Surrogate-model predictions

{"compound": "Fm-3m Ag(100) on I-43m Li3NbO4(100)", "method": "estimated r²SCAN+rVV10", "remark": "this method failed a lab check: work of separation", "work of separation [J/m²]": 0.77}
{"compound": "La(111) on BaF2(111) (fluorite structure)", "method": "estimated r²SCAN+rVV10", "remark": "this method failed a lab check: a work of adhesion's change between two substrates", "work of separation [J/m²]": 0.7}
{"compound": "P63/mmc MnSb (10-11)/P21/m ZrTe3 (001) interface", "method": "estimated r²SCAN+rVV10", "work of separation [J/m²]": 0.93}
{"compound": "P-31c Ti3O(0001) on I4/mmm TaNi2(001)", "method": "estimated r²SCAN+rVV10", "work of separation [J/m²]": 4.93}
{"compound": "Fm-3m Al (110)/I4/mmm MoSi2 (110) interface", "method": "estimated r²SCAN+rVV10", "work of separation [J/m²]": 2.41}
{"compound": "P4/mmm MnPt(101) on P4/mbm V3B2(100)", "method": "estimated r²SCAN+rVV10", "work of separation [J/m²]": 4.28}
{"compound": "Fm-3m ThGe(100) on Fm-3m Al(110)", "method": "estimated r²SCAN+rVV10", "work of separation [J/m²]": 1.59}
{"compound": "P42/mnm CrO2 (100)/P63/mmc CuAlO2 (10-10) interface", "method": "estimated r²SCAN+rVV10", "remark": "this method failed a lab check: work of separation", "work of separation [J/m²]": 1.26}
{"compound": "F-43m InAs(110) on C2221 BaNb2O6(010)", "method": "estimated r²SCAN+rVV10", "work of separation [J/m²]": 0.62}
{"compound": "P4mm BaTiO3 (100)/R-3c GaF3 (10-14) interface", "method": "estimated r²SCAN+rVV10", "work of separation [J/m²]": 1.16}
{"compound": "Pmc21 AlGaN2 (010) [wurtzite (10-10)]/Pnma Sr2Si (100) interface", "method": "estimated r²SCAN+rVV10", "work of separation [J/m²]": 1.54}
{"compound": "Im-3m W (110)/Pm-3m FeNi3 (100) interface", "method": "estimated r²SCAN+rVV10", "work of separation [J/m²]": 6.11}
{"compound": "6H SiC (0001)B/Fm-3m SnF3 (111) interface", "method": "estimated r²SCAN+rVV10", "work of separation [J/m²]": 1.81}
{"compound": "P63/mmc Zr2InN(0001) on Fd-3m ZnAl2O4(111)", "method": "estimated r²SCAN+rVV10", "remark": "this method failed a lab check: work of separation", "work of separation [J/m²]": 3.14}
{"compound": "Pm-3m NiAl (110)/P21/m Ta2Se3 (10-1) interface", "method": "estimated r²SCAN+rVV10", "work of separation [J/m²]": 0.74}
{"compound": "Pnma PdGe (011)/P63/mmc CrSb (0001) interface", "method": "estimated r²SCAN+rVV10", "work of separation [J/m²]": 1.78}
{"compound": "I41md TaP (001)/I-42d CuGaSe2 (110) interface", "method": "estimated r²SCAN+rVV10", "remark": "this method failed a lab check: work of separation", "work of separation [J/m²]": 2.89}
{"compound": "Imm2 Cu2GeTe3 (101)/Fddd TiSi2 (001) interface", "method": "estimated r²SCAN+rVV10", "work of separation [J/m²]": 1.77}
{"compound": "Fd-3m Ge (100)/P21/c Ca3WO6 (001) interface", "method": "estimated r²SCAN+rVV10", "work of separation [J/m²]": 1.6}
{"compound": "Cu3Au (111)/AlF3 (11−20) (rhombohedral trifluoride structure)", "method": "estimated r²SCAN+rVV10", "remark": "this method failed a lab check: a work of adhesion's change between two substrates", "work of separation [J/m²]": 0.3}
{"compound": "R-3m PtCoO2(0001) on P63/mmc WS2(0001)", "method": "estimated r²SCAN+rVV10", "remark": "this method failed a lab check: work of separation", "work of separation [J/m²]": 2.18}
{"compound": "Cmc21 Sr2Nb2O7 (010)/I-42d AgAlS2 (101) interface", "method": "estimated r²SCAN+rVV10", "work of separation [J/m²]": 0.63}
{"compound": "Fm-3m LiH (100)/Fd-3m CoAl2O4 (110) interface", "method": "estimated r²SCAN+rVV10", "work of separation [J/m²]": 0.98}
{"compound": "R-3m PtCoO2 (0001)/Pnma Ba3GeO (010) interface", "method": "estimated r²SCAN+rVV10", "remark": "this method failed a lab check: work of separation", "work of separation [J/m²]": 2.37}